Estimates for ideal, clean interfaces

tetragonal scandium vanadate (101)/perovskite calcium stannate (010) was studied in ML-estimated r2SCAN+rVV10, where its work of separation equals 1.4 J/m².

fcc aluminum(111)/hexagonal titanium(101̄1) was studied in ML-estimated r2SCAN+rVV10, where its work of separation equals 3.5 J/m².

Within ML-estimated r2SCAN+rVV10, P6/mmm SrPd5(0001) on Pm-3m ZrRh3(100) is found to have a work of separation of 4.4 J/m².

Within ML-estimated r2SCAN+rVV10, Pm-3m VRh3(100) on P-3m1 HfS2(0001) (remark: this method failed a lab check: work of separation) is found to have a work of separation of 1.7 J/m².